# Estimates from a network trained on simulations for real and hypothetical materials (not first-principles results)

We ran ML-r2SCAN+rVV10 on amorphous Hf85Ta15 oxide (remark: a learned potential made the glass) and found that its formation energy relative to the pure elements is -3.63 eV atom⁻¹. We ran ML-DFT (r2SCAN) on a rutile osmium dioxide(101) slab and found that its surface formation energy is 1.70 J m⁻².